Surrogate-model predictions

Task: estimate the estimated r²SCAN+rVV10 result for a film of Ir(001) on B-terminated MoB2(0001) (remark: this method has passed no lab check, and failed one on pairs that react).
Answer: W_sep 4.98 J m-2

Q: What does estimated r²SCAN+rVV10 give for Fm-3m LiBr(100) covered by P63/mmc Tm(10-10) (remark: this method failed a lab check: work of separation)?
A: The W_sep is 0.56 J m-2.

Q: What does estimated r²SCAN+rVV10 give for Cu(001) on Y2SiO5(−111) (X2 oxyorthosilicate structure) (remark: this method failed a lab check: a work of adhesion's change between two substrates)?
A: The W_sep is 1.06 J m-2.

Task: estimate the estimated r²SCAN+rVV10 result for R-3c Ni3C(01-12) on I41/amd Sn(110).
Answer: W_sep 3.09 J m-2

Q: What does estimated r²SCAN+rVV10 give for Cmce LaOS(111) covered by Pm-3m ZrRu(111) (remark: this method failed a lab check: work of separation)?
A: The W_sep is 2.76 J m-2.

Q: What does estimated r²SCAN+rVV10 give for Pnma TiSi(001) covered by P-6m2 LiPd(0001)?
A: The W_sep is 3.3 J m-2.

Q: What does estimated r²SCAN+rVV10 give for P63/mmc Ti3AlC2(0001) covered by R-3m Ti5Al2C3(0001)?
A: The W_sep is 4.61 J m-2.

Task: estimate the estimated r²SCAN+rVV10 result for Fm-3m Co2FeAl(111) covered by P63/mmc TiSe(10-10).
Answer: W_sep 2.85 J m-2

Task: estimate the estimated r²SCAN+rVV10 result for P63/m LaBr3(10-10) covered by R-3m PtTe(0001) (remark: this method failed a lab check: work of separation).
Answer: W_sep 0.23 J m-2

Task: estimate the estimated r²SCAN+rVV10 result for I-42d SiO2(100) covered by P6/mmm YCu5(10-10) (remark: this method failed a lab check: work of separation).
Answer: W_sep 2.86 J m-2

Q: What does estimated r²SCAN+rVV10 give for I4/mcm CuAl2(110) covered by I4/mmm NbPd3(112)?
A: The W_sep is 3.75 J m-2.

Task: estimate the estimated r²SCAN+rVV10 result for P63/mmc Ti2GaN(0001) covered by P-62m TaN(10-10).
Answer: W_sep 6.08 J m-2

Task: estimate the estimated r²SCAN+rVV10 result for P63/mmc Ti3SiC2(0001) covered by Immm V3B4(001).
Answer: W_sep 4.79 J m-2

Task: estimate the estimated r²SCAN+rVV10 result for Pm-3m ScRh3(111) covered by P63/mmc Ho(0001).
Answer: W_sep 3.89 J m-2

Task: estimate the estimated r²SCAN+rVV10 result for P6/mmm HfB2(10-11) covered by P63/mcm Zr5Si3(10-10).
Answer: W_sep 4.03 J m-2

Q: What does estimated r²SCAN+rVV10 give for Cmcm Fe3Al2Si4(010) covered by Fd-3m Ti2C(110)?
A: The W_sep is 4.31 J m-2.

Q: What does estimated r²SCAN+rVV10 give for P63/mmc Ru(0001) covered by Pm-3m NdZn(111)?
A: The W_sep is 3.56 J m-2.

Q: What does estimated r²SCAN+rVV10 give for Fm-3m BaS(100) covered by Pbca HfO2(010)?
A: The W_sep is 0.94 J m-2.

Task: estimate the estimated r²SCAN+rVV10 result for Fddd TiSi2(001) covered by P63/mmc Nb2AlC(0001).
Answer: W_sep 4.67 J m-2

Q: What does estimated r²SCAN+rVV10 give for P63/mmc Zr2InN(0001) covered by Pm-3m BaMoO3(110)?
A: The W_sep is 3 J m-2.

Q: What does estimated r²SCAN+rVV10 give for Fm-3m HfO2(110) covered by P21/m HfSe3(10-1)?
A: The W_sep is 0.92 J m-2.

Q: What does estimated r²SCAN+rVV10 give for a film of Au(001) on V-terminated V3Si(111) (remark: this method has passed no lab check, and failed one on pairs that react)?
A: The W_sep is 3.59 J m-2.

Q: What does estimated r²SCAN+rVV10 give for P6/mmm ZrB2(10-11) on Fm-3m NaCl(110) (remark: this method failed a lab check: work of separation)?
A: The W_sep is 0.73 J m-2.

Q: What does estimated r²SCAN+rVV10 give for P42/mnm MgH2(101) covered by P63/mmc InSe(0001)?
A: The W_sep is 0.21 J m-2.